These calculated values have been blurred a little, so none is exact

Within approximate HSE, substitutional Mg on the Hf site paired with substitutional Sc on the Hf site in ordered Hf0.5Zr0.5O2 (#7) (ordered arrangement of the alloy atoms) is found to have a transition level ε(1-/3-) measured down from the CBM of 3.86 eV.
Within approximate HSE, a Hf vacancy defect paired with an O vacancy defect in monoclinic hafnium oxide (remark: v_Hf–v_O(-4) may not be converged) is found to have a transition level ε(3-/4-) measured down from the CBM of 0.01 eV.